Within ML-r2SCAN with HSE06 band edges, V_{Se} in AgScP2Se6 [P-31c, #163] (in the growth environment that most promotes this defect) (remark: further charges may be stable) is found to have a formation energy with Fermi level in mid gap of 0.9 eV. Within ML-r²SCAN, the (110) Ba4In2P surface [I4/mmm, #139] is found to have a surface energy of 0.4 J/m². La6SbP5 [P-42m, #111] was studied in ML-r2SCAN+rVV10, where its bulk modulus equals 71 GPa. Within ML-r2SCAN+rVV10 with HSE06 band edges, the P6/mmm YB2(10-11)/Fm-3m Na2O(111) contact, coincidence cell 2 (remark: this method failed a lab check) is found to have an electron barrier of 0.9 eV. Within ML-r2SCAN+rVV10, CaFe4(AsO4)2(UO4)4 [P1, #1] is found to have a shear modulus of 39 GPa. Within ML-r²SCAN, the (10-11) surface of CdNi6Al6 [P6/mmm] is found to have a surface energy of 1.8 J/m². a MgSe/InP0.9375As0.0625 heterostructure on a (110) InP substrate was studied in ML-HSE06 + spin-orbit coupling (remark: this method failed a lab check), where its electron barrier from the first layer into the second equals -0.8 eV. Within ML-HSE06 + spin-orbit coupling, a Ge0.15625Si0.84375/Ge heterostructure on a (110) GaAs substrate (remark: this method failed a lab check) is found to have a hole barrier from the first layer into the second of -0.5 eV. Within ML-r2SCAN+rVV10 with HSE06 band edges, P63/mmc BN(0001) on a R-3m NaHF2(01-12) substrate, coincidence cell 2 is found to have a valence offset (film less substrate) of 3.3 eV. non-crystalline Ge0.6Si0.29Al0.11O1.95 was studied in ML-r2SCAN with HSE06's shift (remark: a learned potential made the glass; this method failed a lab check), where its predicted Tauc gap equals 5.1 eV. GdCrTeO6 [P-31c, #163] was studied in ML-r2SCAN+U, where its formation energy equals -2.4 eV per atom. Within ML-HSE06 + spin-orbit coupling, an AlSb/Al0.625In0.375As heterostructure on a (001) In0.625Al0.375P substrate (remark: this method failed a lab check) is found to have a hole barrier from the first layer into the second of 0.9 eV. the (001) BeSe2O5 surface [Pbcn, #60] (from the bulk band edges) was studied in ML-r²SCAN, where its ionization energy equals 6.1 eV. Within ML-r²SCAN, LaMgCoSn2 [P4/nmm] is found to have a bulk modulus of 67 GPa. The (110) surface of BaCaS2 [P4/mmm] was studied in ML-r²SCAN, where its ionization energy equals 4.5 eV. a Cd0.375Hg0.625S/In0.625Ga0.375As0.6875Sb0.3125 heterostructure on a (001) GaSb substrate was studied in ML-HSE06 + spin-orbit coupling (remark: this method failed a lab check), where its hole barrier from the first layer into the second equals -0.9 eV. Within ML-r²SCAN, barium orthoplumbate [Pbam, #55] (remark: without LO-TO splitting) is found to have a highest zone-center phonon of 497 cm⁻¹. an InAs/Al0.625Ga0.375As0.4375Sb0.5625 heterostructure on a (001) Zn0.125Cd0.875Se substrate was studied in ML-HSE06 + spin-orbit coupling (remark: this method failed a lab check), where its electron barrier from the first layer into the second equals 1.2 eV. Within ML-HSE, Lu2Cu(CrO4)2(SeO3)2 [P-1, #2] is found to have an electronic permittivity of 3.6. non-crystalline Te0.59Ga0.41 was studied in ML-r2SCAN+rVV10 (remark: a learned potential made the glass), where its Young's modulus equals 31 GPa. Neutral V_{O} in Sc2MoO6 [P321, #150] (O-rich conditions) was studied in ML-r2SCANh, where its formation energy equals 4.3 eV. non-crystalline silicon aluminum boron oxynitride (Si0.72Al0.17B0.11O1.399N0.307) was studied in ML-r2SCAN+rVV10 (remark: a learned potential made the glass), where its formation energy equals -2.5 eV/atom. Within ML-HSE, Mg vacancy in K3Mg6In3GeSe13 [I4mm] (remark: further charges may be stable) is found to have a transition level above valence band (0/-1) of 0.5 eV. Within ML-r2SCAN+rVV10, amorphous Ta64Zr26S10 oxide (remark: a learned potential made the glass) is found to have a Young's modulus of 91 GPa.